Estimates, from a fitted model

Columns: ML-estimated formation enthalpy [eV/atom]; ML-estimated atomic volume [Å³ per atom]; ML-estimated Debye temperature [K]; ML-estimated bulk modulus [GPa]
GeSb2O7: -1.65 11.95 490 132
La4Fe2IrO10: -2.80 13.11 370 150
SiAu3: -0.03 16.42 160 135
Mg6CoPdO9: -2.46 9.90 620 155
BaFe4: 0.15 17.91 240 68
LaCO3: -2.78 12.94 390 90
Tl3IrSe: -0.19 25.0 130 47.3
NaAgTe: -0.60 25.6 170 32.5
MnN2: 0.06 10.95 490 104
In4GaSb5: -0.15 32.9 210 48.6
Ti2Si: -0.72 15.60 590 141
InCoO3: -1.56 10.30 470 204
Cr3Al: -0.15 12.56 580 145
SN2: 0.67 16.83 210 8.9
Ge3Dy0.75Bi2.25O10.5: -1.93 14.37 330 76
AlAs2: -0.37 21.1 340 63
Ta0.54B2Mo0.46: -0.53 8.69 680 306
Pd0.27Ni1.73Si: -0.54 11.47 410 190
Pt3Pb2: -0.28 19.65 190 133
YPd2: -0.85 18.25 270 127
Mn2VHN5: -0.38 11.00 460 92
ErOF: -4.23 12.77 400 145
VZn2 (P6_3/mmc, no. 194): -0.10 14.13 390 124
Li2Ag2P3: -0.37 17.52 300 51
Li3Ru2: 0.07 14.36 340 81
CsHoO2: -3.00 18.36 300 86
GdTl9V4S16: -0.77 26.1 160 24.6
Ca4Pb3: -0.61 31.2 190 36.1
HoBrO: -3.29 19.86 230 46.6
MgSb: -0.37 27.2 250 42.1
SrSbS2F: -1.88 22.3 240 43.9